Output of a DFT surrogate (not calculations).

With ML-HSE06, we obtain for a-Ge23Si10Se67 (remark: a learned potential made the glass) an estimated bandgap without tail states of 2.36 eV.

Calculations on a-Ge37Sb25S38 with ML-r2SCAN+D3 (remark: a learned potential made the glass) yield an estimated bandgap without tail states of 1.26 eV.

Calculations on a-Al26S16Te58 with ML-HSE06 (remark: a learned potential made the glass) yield an estimated bandgap without tail states of 1.65 eV.

Calculations on a-As22Te31S47 with ML-r2SCAN+D3 (remark: a learned potential made the glass) yield an estimated bandgap without tail states of 1.37 eV.

With ML-HSE06, we obtain for a-Ge23Se68Te9 (remark: a learned potential made the glass) an estimated bandgap without tail states of 2.21 eV.

Calculations on amorphous 86.4SiO2–9.1Ta2O5–4.5Y2O3 (mol%) with ML-HSE06 (remark: a learned potential made the glass) yield an estimated Eg (with band tails) of 5.36 eV.

Calculations on amorphous Ta52La24Ti18Si6 oxide with ML-r2SCAN (remark: a learned potential made the glass) yield an estimated Eg (with band tails) of 3.49 eV.

Calculations on a-Ge30Ga14Se56 with ML-HSE06 (remark: a learned potential made the glass) yield an estimated bandgap without tail states of 2.14 eV.

Calculations on amorphous Ge55Al12S33 with ML-HSE06 (remark: a learned potential made the glass) yield an estimated bandgap without tail states of 1.90 eV.

Calculations on a-Ga30As18Te52 with ML-r2SCAN+D3 (remark: a learned potential made the glass) yield an estimated bandgap without tail states of 1.24 eV.

Calculations on a-Ge16Ga12Si9Se50S13 with ML-r2SCAN+D3 (remark: a learned potential made the glass) yield an estimated bandgap without tail states of 1.92 eV.

With ML-HSE06, we obtain for amorphous Ge8Sb16Te76 (remark: a learned potential made the glass) an estimated bandgap without tail states of 1.15 eV.

With ML-r2SCAN, we obtain for amorphous 55.2TiO2–34.3SiO2–10.5Al2O3 (mol%) (remark: a learned potential made the glass) an estimated Eg (with band tails) of 2.97 eV.

Calculations on amorphous Sb12Be14S66Te8 with ML-HSE06 (remark: a learned potential made the glass) yield an estimated bandgap without tail states of 2.01 eV.

Calculations on a-Sb9Si5S86 with ML-r2SCAN+D3 (remark: a learned potential made the glass) yield an estimated bandgap without tail states of 2.04 eV.

With ML-r2SCAN, we obtain for amorphous 40.8Al2O3–59.2MgO (mol%) (remark: a learned potential made the glass) an estimated Eg (with band tails) of 3.73 eV.

With ML-HSE06, we obtain for a-Ga18As11Se71 (remark: a learned potential made the glass) an estimated bandgap without tail states of 1.91 eV.

Calculations on amorphous Si58Al35Sc7 oxynitride with 35% N with ML-HSE06 (remark: a learned potential made the glass) yield an estimated Eg (with band tails) of 4.24 eV.

Calculations on amorphous 60SiO2–31MgO–9TiO2 (mol%) with ML-r2SCAN (remark: a learned potential made the glass) yield an estimated Eg (with band tails) of 3.20 eV.

With ML-r2SCAN+D3, we obtain for a-As29Ge14Se57 (remark: a learned potential made the glass) an estimated bandgap without tail states of 1.72 eV.

Calculations on amorphous Ge27Sb22S51 with ML-r2SCAN+D3 (remark: a learned potential made the glass) yield an estimated bandgap without tail states of 1.59 eV.

With ML-r2SCAN, we obtain for amorphous 63.9MgO–20.5Al2O3–10.8SiO2–4.8TiO2 (mol%) (remark: a learned potential made the glass) an estimated Eg (with band tails) of 3.62 eV.

With ML-r2SCAN+D3, we obtain for a-Sb45Ge7Se35Te13 (remark: a learned potential made the glass) an estimated bandgap without tail states of 1.16 eV.

With ML-HSE06, we obtain for a-Si0.68La0.25Ti0.07O1.711N0.109 (remark: a learned potential made the glass) an estimated Eg (with band tails) of 4.42 eV.

Calculations on a-Al0.54Si0.46O1.073N0.438 with ML-r2SCAN (remark: a learned potential made the glass) yield an estimated Eg (with band tails) of 3.49 eV.

Calculations on a-Si22Ga11As67 with ML-r2SCAN+D3 (remark: a learned potential made the glass) yield an estimated bandgap without tail states of 1.63 eV.

With ML-r2SCAN, we obtain for a-Si0.86La0.14O1.356N0.383 (remark: a learned potential made the glass) an estimated Eg (with band tails) of 3.51 eV.

With ML-HSE06, we obtain for amorphous 87SiO2–10.2Al2O3–2.8Ta2O5 (mol%) (remark: a learned potential made the glass) an estimated Eg (with band tails) of 5.59 eV.

With ML-HSE06, we obtain for amorphous 23.6Y2O3–19.3Al2O3–32.9SiO2–24.3TiO2 (mol%) (remark: a learned potential made the glass) an estimated Eg (with band tails) of 4.72 eV.

Calculations on amorphous 86.8SiO2–9.9Y2O3–3.3TiO2 (mol%) with ML-HSE06 (remark: a learned potential made the glass) yield an estimated Eg (with band tails) of 5.27 eV.

With ML-r2SCAN+D3, we obtain for a-Sb12Te9As8Se71 (remark: a learned potential made the glass) an estimated bandgap without tail states of 1.21 eV.

With ML-r2SCAN, we obtain for amorphous Si48Al38Ta14 oxide (remark: a learned potential made the glass) an estimated Eg (with band tails) of 3.91 eV.